A fitted model's guesses for materials that may not exist (not calculations):

With ML-DFT-r2SCAN, we obtain for the a-HfSiO4–Tc3Sr interface (remark: a learned potential made the glass; this method failed a lab check) an effective work function of 3.65 eV.
Calculations on Y6NiTe2 (P-62m) with ML-r2SCAN+rVV10 yield a predicted energy gap of 0.00 eV.
Calculations on monolayer ZrS3 on TaC(100) with ML-r2SCAN+rVV10 with HSE06 band edges (remark: this method failed a lab check) yield an electron injection barrier of 0.01 eV.
With ML-DFT-r2SCAN, we obtain for MnNi7S16 (R-3) a formation energy from the elements of -0.43 eV per atom.
With ML-DFT-r2SCAN, we obtain for amorphous In33Sn33Zn22Ge12 oxide (remark: a learned potential made the glass) a static dielectric constant ε_0 of 14.5.
Calculations on the (10-11) Mn3S8 surface (R-3) with ML-RPBE yield an OOH adsorption energy (RPBE) of 4.13 eV.
With ML-DFT-r2SCAN, we obtain for the (Sc_Cu + Cu_Sc) defect complex in CuSc (Pm-3m) (charge: 0) an E_f (close antisite pair) of 2.21 eV.
With ML-DFT-HSE06, we obtain for Tl3VSe2S2 (I-43m) a predicted energy gap of 2.20 eV.
With ML-DFT-r2SCAN, we obtain for amorphous SiO2/HfO2 with a mixed-oxide dipole layer (50% Lu, 50% Y) (remark: a learned potential made the glass; this method failed a lab check; the HfO2 is largely crystalline) a shift in threshold voltage of -0.312 V.
With ML-DFT-r2SCAN, we obtain for InScSr3Sb4 (C2) a bulk modulus B of 35.8 GPa.
Calculations on Na3(OH)Te (I4/mmm) with ML-r2SCAN+rVV10 yield a hole effective mass of 1.46 m_0.
Calculations on Ba6YCu3O11 (Cm) with ML-PBEsol+U yield an optical permittivity ε_opt of 6.67.
Calculations on the a-Al2O3–Ba3Cd interface with ML-DFT-r2SCAN (remark: a learned potential made the glass) yield an ideal work of separation with unrelaxed surfaces of 2.36 J m-2.
Calculations on F-43m YPtSb(110) on P63/m PrBr3(10-10) with ML-r2SCAN+rVV10 with HSE06 band edges (remark: 4f levels left out) yield a valence band offset (YPtSb relative to PrBr3) of 3.64 eV.
Calculations on the (0001) WTi2HfC4 surface (P63/mmc) with ML-DFT-r2SCAN yield a surface energy γ of 3.49 J m-2.
With ML-r2SCAN, without spin-orbit coupling, over all directions, we obtain for CaSiN2 (Cmce) an effective mass of electrons of 1.05 m_0.
With ML-DFT-r2SCAN, we obtain for the (10-11) Co7Mo6 μ phase surface a WF of 4.39 eV.
Calculations on Mo on V's site in NbVIr2Ge2 (Pm) with ML-r2SCAN with HSE06 band edges (remark: further charges may be stable) yield a (1-/0) level relative to the valence band maximum of 1.12 eV.
Calculations on the (100) Cu2Pd2Ca3 surface (Pbcm) with ML-RPBE yield an O adsorption energy (RPBE) of -1.46 eV.
With ML-DFT-HSE06, we obtain for CsTaV2O8 (P21/m) an optical permittivity ε_opt of 3.43.
With ML-DFT-HSE06, we obtain for GeSb4SiO7(GaO3)2 (P1) a predicted energy gap of 4.20 eV.
Calculations on BiBeSr2Sb (Cmc21) with ML-r2SCAN and r2SCAN+rVV10 yield an ε_s of 15.9.
Calculations on Cmcm LaRh(010) on I4/mmm TiAl3(001) with ML-r2SCAN+rVV10 (remark: this method failed a lab check) yield a work of separation W_sep of 2.35 J m-2.
Calculations on Y6Se2PS3 (C2/m) with ML-DFT-r2SCAN yield an unscreened plasma frequency of 3.87 eV.
With ML-r2SCAN with HSE06's shift, we obtain for amorphous Hf86Al14 oxynitride with 64% N (remark: a learned potential made the glass; this method failed a lab check) a predicted E_g (Tauc) of 3.09 eV.
With ML-DFT-r2SCAN, we obtain for a solid solution of manganese in gold at a temperature of 800 K a grain boundary segregation free energy of -0.05 eV.
Calculations on interstitial Ga (Ga_i) diffusion in Ga3Fe2Si (Fd-3m) (path: the easiest) with ML-r2SCAN on a learned potential's paths yield a migration energy barrier of 0.57 eV.
With ML-r2SCAN, quasi-harmonic to first order, we obtain for F4Rh5 (I4/mmm) a r2SCAN-calculated average linear thermal expansivity at T = 300 K of 13.3 ppm/K.
With ML-DFT-r2SCAN, we obtain for TiP6Pt6W3Au (P4/mmm) a shear elastic modulus of 70 GPa.
With ML-DFT-r2SCAN, we obtain for the (211) GaTb16P15 surface (Im-3m) a WF of 3.45 eV.
Calculations on In3Ca9N2 (P4/mmm) with ML-DFT-r2SCAN yield a bulk modulus B of 42.9 GPa.
Calculations on Ti3Rh5 on AlGaN2(0001) with ML-r2SCAN with HSE06 band edges (remark: this method failed a lab check) yield an electron injection barrier of 1.71 eV.